Surrogate-model predictions for real and hypothetical materials:

compound, symmetry, system, method, remark, result
As3 Ca7 N2, #139, -, ML-r²SCAN+rVV10, -, intraband plasma frequency 1.78 eV
hexagonal cadmium selenide (0001)B on top of cubic strontium selenide (100), -, -, ML-r²SCAN+rVV10 with HSE06 band edges, -, ΔE_v (film relative to the substrate) 0.20 eV
grossular (Ca₃Al₂Si₃O₁₂), -, "boron atom occupying a silicon lattice site, growth conditions most conducive to defect formation", ML-r²SCAN with HSE06 band edges, further charges may be stable, formation energy with the Fermi level at midgap 0.86 eV
"silicon phosphorus aluminum boron oxide glass (P/(Si+P+Al+B) = 0.27, Al/(Si+P+Al+B) = 0.25, B/(Si+P+Al+B) = 0.12)", -, -, ML-r2SCAN meta-GGA, a learned potential made the glass, zero-frequency dielectric constant 4.27
K3 Np1 O9 U2(0001) slab, #164, -, ML-r2SCAN meta-GGA, -, surface energy per unit area 0.72 J/m^2
Np3 Pd3 S1 Se12 Tl8, #1, -, ML-r²SCAN+rVV10, -, enthalpy of formation -0.79 eV atom⁻¹
B3 Mo1 N10 Zr13, #191, -, ML-r2SCAN meta-GGA, -, bulk modulus B 243 GPa
Ge7 P16 Sn1, #10, -, ML-r²SCAN and r²SCAN+rVV10, -, ε_inf 10.2
"silicon tantalum aluminum titanium oxide glass (Ta/(Si+Ta+Al+Ti) = 0.26, Al/(Si+Ta+Al+Ti) = 0.09, Ti/(Si+Ta+Al+Ti) = 0.05)", -, -, ML-HSE06 hybrid DFT, a learned potential made the glass, predicted energy gap including band tails 4.85 eV
Gd11 O24 Sb1 Se2 Sr8(120) slab, #81, -, ML-r2SCAN meta-GGA, -, surface energy per unit area 0.91 J/m^2
DyInO3, C2221, -, ML-HSE06 hybrid DFT, without LO-TO splitting, highest-frequency Γ mode without LO–TO splitting 652 cm⁻¹
Ca2 Ge1 O4, #62, -, ML-PBE0, -, ε_inf 2.83